Estimates for ideal, clean interfaces

* HfN (100)/YCuS2 (100) stack: ML-estimated r2SCAN+rVV10 (remark: this method failed a lab check: work of separation) W_sep 1.07 J/m^2
* Sn (100)/ThO2 (110) stack: ML-estimated r2SCAN+rVV10 (remark: this method failed a lab check: work of separation) W_sep 0.59 J/m^2
* Pm-3m ScAl3(111) on I41/amd YPO4(110): ML-estimated r2SCAN+rVV10 (remark: this method failed a lab check: work of separation) W_sep 1.11 J/m^2
* P42/mnm TaO2(100) on I-42d AgGaS2(103): ML-estimated r2SCAN+rVV10 (remark: this method failed a lab check: work of separation) W_sep 0.97 J/m^2
* TiRe (110)/TiW (110) [bcc (110)] stack: ML-estimated r2SCAN+rVV10 W_sep 6.41 J/m^2
* Be (0001)/CuInSe2 (101) stack: ML-estimated r2SCAN+rVV10 (remark: this method failed a lab check: work of separation) W_sep 1.03 J/m^2
* Zr (0001)/cubic CsPbBr3 (110) stack: ML-estimated r2SCAN+rVV10 (remark: this method failed a lab check: work of separation) W_sep 1.44 J/m^2
* LaMg3 (110)/Cu2GeS3 (010) stack: ML-estimated r2SCAN+rVV10 (remark: this method failed a lab check: work of separation) W_sep 2.16 J/m^2
* CoPt (001)/Y2Ti2O7 (100) stack: ML-estimated r2SCAN+rVV10 (remark: this method failed a lab check: work of separation) W_sep 1.55 J/m^2
* Ni(111) on AlF3(01−12) (rhombohedral trifluoride structure): ML-estimated r2SCAN+rVV10 (remark: this method failed a lab check: a work of adhesion's change between two substrates) W_sep 0.43 J/m^2
* Pm-3m MgAu(100) on P4/mbm Ta3B2(111): ML-estimated r2SCAN+rVV10 W_sep 3.1 J/m^2
* PtIn2 (111)/MnAl (001) stack: ML-estimated r2SCAN+rVV10 W_sep 2.26 J/m^2